# Output of a DFT surrogate for known or invented materials

ML-r2SCAN+rVV10 run on CaLa5Te6 (C2/m) finished: predicted E_gap with SO coupling = 0.00 eV
ML-DFT (r2SCAN) run on Sr3La15Co3Sn8 (P63mc) finished: ΔEf with SOC = -0.60 eV/atom
ML-DFT (r2SCAN) run on Ta5Cu6Sn4Ge25 (Pmc21) finished: average elastic wave velocity vm = 3.08 km/s
ML-DFT (r2SCAN) run on CaAg3 (Cmcm) finished: D_calc = 7.21 g/cc